Surrogate-model predictions

Calculations on a Ti3B4(001)/NiSi2(110) junction with ML-estimated r²SCAN+rVV10 yield a work per unit area to separate the interface into two free surfaces of 3.19 J/m2.

Calculations on La(001) on MoB2(01−12) (rhombohedral MoB2 structure) with ML-estimated r²SCAN+rVV10 (remark: this method has passed no lab check, and failed one on pairs that react) yield a reversible work per unit area to separate the interface into two free surfaces of 3.07 J/m2.